Estimated by a model fitted to DFT

silicon, carbon-palladium pair (C_Si–Pd_Si) by estimated HSE06 (remark: shallow levels aren't counted) => (0/-1) acceptor level above the valence band 0.95 eV
bixbyite indium(III) oxide, chlorine-indium pair (Cl_O–In_i) by ML-predicted HSE06 (remark: shallow levels aren't counted) => (+4/+2) transition level above the valence band 2.16 eV